Estimated by a model fitted to DFT

Within ML-predicted r²SCAN+rVV10, monoclinic Pt3Si(10-1)/cubic copper disulfide (110) is found to have an interfacial work of separation of 1.67 J m-2.